Rough figures, taken from calculations and perturbed at random.

In approximate r²SCAN, the diffusion activation energy associated with migration of the Cu(Ru)–v(Ru) pair in Ru (elemental ruthenium) (P63/mmc, hcp) is about 4.4 eV.
As for a complex of a Te substitutional on As and a Te substitutional on As (Te(As)–Te(As)) in CuAu-I ordered In0.5Ga0.5As (an ordered alloy), the Eb (neutral defects, energy released on pairing) with approximate HSE comes out at about 0.31 eV.
Our approximate HSE estimate of the migration barrier within the (0 0 1) plane for Ta migration by the interstitial mechanism in GaN (P63mc, wurtzite, charge +2, unpaired electrons: 1) is about 1.46 eV.
The approximate dielectric-dependent hybrid + spin-orbit coupling number for the valence-band offset (β-AlGaO3 minus β-AlIn0.25Ga0.75O3) of the β-AlGaO3/β-AlInxGa1−xO3 (x = 0.25) interface, (001) orientation, at the in-plane lattice constant of β-Ga2O3 (remark: this method failed a lab check: barrier for holes) is -0.09 eV.
We consider interstitial Co diffusion in YF3 (yttrium(III) fluoride) (Pnma, orthorhombic, +3 charge state) (remark: At the highest saddle the closed shell isn't the lowest electronic state; If the spin changes on the way, to 4 unpaired electrons, the barrier in r2SCAN could be as low as 2.11 eV; If the spin changes on the way, to 4 unpaired electrons, the barrier in HSE06 could be as low as 1.87 eV; If the spin changes on the way, to 2 unpaired electrons, the barrier in r2SCAN in the smaller cell could be as low as 2.62 eV), for which the approximate r²SCAN activation barrier for 3D migration (upper bound) is 3.63 eV.
For a system consisting of the Si0.5Ge0.5/Si(111) interface (remark: the alloy is an ordered stand-in), the approximate r²SCAN valence-band offset (Si0.5Ge0.5 minus Si) is about 0.4 eV.
Applied to carbon occupying the germanium site at the interface of GaAs grown on (001)-oriented germanium (1.55×10¹⁴ per cm²), approximate HSE gives the band offset shift (GaAs − Ge) as about 0.05 eV.
As for the 2D heterostructure SnO/BiBrTe (remark: this method failed a lab check: barrier for holes), the valence-band offset (BiBrTe minus SnO) with approximate r²SCAN+rVV10 with HSE06 band edges comes out at 0.67 eV.
Note on interstitial In diffusion in Al2O3 (aluminum(III) oxide) (C2/m, θ-phase, +1 charge state): [0 1 0] migration barrier with approximate HSE is 0.89 eV.
The entry for interstitial C diffusion in Ga2O3 (gallium sesquioxide) (C2/m, β-phase, +4 charge state) records the approximate r²SCAN activation barrier for 3D migration (upper bound) as 2.1 eV.
For interstitial As diffusion in InP (indium monophosphide) (F-43m, zinc-blende, +1 charge state) (remark: The lowest form's or the saddle's largest moves, in the smaller cell and then in HSE06, add up to over 0.8 Å, so HSE06's value is less sure), we find the approximate r²SCAN energy barrier for three-dimensional migration to be 0.8 eV.
This section concerns interfacial B occupying Ga or In lattice sites in the In0.25Ga0.75N/GaN(0001) heterostructure (0.71×10¹⁴ per cm²), whose interfacial segregation energy relative to bulk GaN in approximate r²SCAN is about -0.3 eV.
The entry for a complex of a F substitutional on O and a S substitutional on O (F(O)–S(O)) in monoclinic hafnium(IV) oxide (P21/c) (remark: a level of F_O–S_O may be missing) records the approximate HSE Eb (neutral defects, energy released on pairing) as about 0.43 eV.
We report the approximate r²SCAN segregation energy from bulk Si for the Si0.5Ge0.5/Si(111) heterojunction with Al on an interfacial Ge or Si site (0.65×10¹⁴ per cm²) (remark: the alloy is an ordered stand-in) as about -0.2 eV.
If you need the migration barrier within the (0 0 1) plane for interstitial Cu diffusion in GaN (gallium mononitride) (P63mc, wurtzite, +1 charge state), approximate r²SCAN gives about 1.19 eV.
Going by approximate r²SCAN, the energy barrier for three-dimensional migration for Sc migration by the vacancy mechanism in GaAs (F-43m, zinc-blende, on Ga's site, paired with a vacancy of Ga, charge -3) should be about 2.1 eV.
Method: approximate r²SCAN; property: interfacial segregation energy relative to bulk Si0.75Ge0.25; structure: As in place of Ge or Si at the interface of Si0.75Ge0.25 on Si(001) (0.84×10¹⁴ per cm²) (remark: the alloy is an ordered stand-in); value: about 0.01 eV.
Next is antimony replacing germanium or silicon at the interface of Si0.5Ge0.5 grown on (001)-oriented germanium (1.55×10¹⁴ per cm²) (remark: the alloy is an ordered stand-in), where approximate r²SCAN puts the transfer energy from bulk Ge to bulk Si0.5Ge0.5 at about -0.2 eV.
